ML-r²SCAN+U gives orthorhombic GaY₃O₆ in #36 a shear modulus of 69 GPa. ML-r²SCAN+U predicts that triclinic CrMn₃La₄O₁₂ in #2 has a shear modulus of 76 GPa. ML-r2SCAN gives cubic AlZr₃ in #221 a shear modulus of 58 GPa. ML-r2SCAN predicts that tetragonal Cs₃BP₂ in #127 has a shear modulus of 6.7 GPa. ML-r2SCAN predicts that Mn2TaS in P-6m2 has a shear modulus of 83 GPa. ML-r2SCAN predicts that orthorhombic ThMnNiS₄ in #74 has a shear modulus of 24.8 GPa. ML-r²SCAN+rVV10 gives tetragonal CeCsGeSe₄ in #113 a shear modulus of 12.3 GPa. ML-r2SCAN predicts that Cr2Fe2Co2Ir5Rh6 in Amm2 has a shear modulus of 137 GPa.